# Values estimated by a neural network (not first-principles results)

When the TaRu–SiGe (110) interface is calculated with ML-r2SCAN with HSE06 band edges (remark: this method failed a lab check), the hole barrier is 0.32 eV.
When LaYPt2Te2 (space group P-3m1, no. 164) is calculated with ML-r2SCAN, the reflectance (450 nm) is 41.2 %.